Properties predicted by machine learning for materials that may not exist:

At the ML-RPBE level, the (331) surface of CuBi2Se4 (Fd-3m) shows an adsorption energy of OH by RPBE of 0.7 eV. At the ML-HSE06 hybrid DFT level, melt-quenched amorphous germanium-arsenic-tellurium-selenium (26 at.% Ge, 16 at.% As, 31 at.% Te and 27 at.% Se) (remark: a learned potential made the glass) shows an estimated gap without tail states of 1.6 eV. According to ML-r2SCAN meta-GGA, amorphous gallium-cobalt-zirconium-silicon (50 at.% Ga, 23 at.% Co, 18 at.% Zr and 9 at.% Si) (remark: a learned potential made the glass) has a formation energy of -0.3 eV/atom. According to ML-r2SCAN meta-GGA, RaTaOF5 (P21212) has a shear modulus of 23 GPa. At the ML-r2SCAN+rVV10 level, AgMg$_{2}$GaSe$_{4}$ (I$\bar{4}$2m) shows a hole mass of 1.4 m_e. At the ML-r2SCAN+rVV10 level, K$_{2}$TlScBr$_{6}$ (R3) shows a mean electron mass of 5 electron masses. According to ML-r2SCAN meta-GGA, the (023) surface of NiPt4 (Cmcm) has a surface energy of 1.8 J/m². According to ML-r2SCAN+rVV10, the (110) surface of BaOSe (P21/c) has an ionization potential of 4.3 eV. According to ML-r2SCAN meta-GGA, Na$_{2}$Y$_{7}$B$_{12}$ (P$\bar{3}$m1) has an energy of formation of -0.6 eV per atom. According to ML-r2SCAN meta-GGA, the (101) surface of NiCr$_{2}$O$_{4}$ (P4$_{3}$2$_{1}$2) has a surface energy of 1.8 J/m². At the ML-PBE0 level, Cs$_{2}$MgHf(PO$_{4}$)$_{2}$(SO$_{4}$) (Cc) (remark: without LO-TO splitting) shows a top optical phonon of 1293 cm⁻¹. At the ML-r2SCAN meta-GGA level, the (10$\bar{1}$2) surface of TiWC$_{2}$ (P6$_{3}$/mmc) shows a surface energy of 2.9 J/m².